Machine-learning estimates, not calculations

wurtzite AlN (space group P63mc), pair made of a lithium interstitial and nitrogen-site sulfur by ML-estimated HSE06 -> binding energy of the complex for S_{N}[0] + Li_{i}[+1] ⇌ (S_{N}-Li_{i})[+1] (positive means attraction) 0.26 eV